# Values estimated by a neural network for possibly hypothetical materials

| Crystal | Symmetry | Case | Method | Remark | Result |
|---|---|---|---|---|---|
| H$_7$C$_9$BrO$_2$ | No. 1 | (1-10) surface plane, from the bulk band edges | ML-HSE | - | E$_{vac}$ − E$_{VBM}$ 6.17 eV |
| PoTe | Cmcm | (130) surface | ML-r²SCAN | - | surface energy 0.16 J m-2 |
| Ca4Nb2O9 | P21/c | - | ML-r²SCAN | without LO-TO splitting | highest Γ-point phonon frequency 822 cm^-1 |
| Ga(010) on ZrO2-ended BaZrO3(001) (cubic perovskite structure) | - | - | ML-r²SCAN+rVV10 with HSE06 band edges | - | Schottky barrier height for electrons 1.49 eV |
| Ti$_2$ZnBaN$_4$ | No. 129 | (103) surface plane | ML-r²SCAN+rVV10 | - | E$_{vac}$ − E$_{VBM}$ 3.67 eV |
| Y$_2$SrF$_8$ | No. 5 | - | ML-r²SCAN | - | incompressibility 89 GPa |
| GaBiHgSe$_2$S$_2$ | No. 5 | - | ML-r²SCAN | - | r2SCAN high-frequency relative permittivity 8.6 |
| TiN/c-BN(001) stack | - | - | ML-r²SCAN | - | interfacial energy 3.54 J m-2 |